# Learned estimates of DFT results for possibly hypothetical materials (not calculations)

Co(0001)–tetragonal zirconia-structured HfO₂(001) interface
functional: ML-r2SCAN+rVV10
equilibrium interface separation deq: 1.65 Å

Ag₃AlSn₇ (P3m1)
functional: ML-DFT (r2SCAN)
interband imaginary permittivity ε″ at 2 eV: 23.0